Output of a DFT surrogate for possibly hypothetical materials

the (111) Sc2Zn3 surface [Fdd2] was studied in ML-r²SCAN, where its adsorption energy of H by r2SCAN equals -0.92 eV. The (211) surface of La3Sb12US16 [Fm-3] was studied in an ML model of the study of adsorption in HSE06+D4 (starting from r2SCAN+rVV10's structures), where its adsorption energy of H by HSE06+D4 equals -0.21 eV.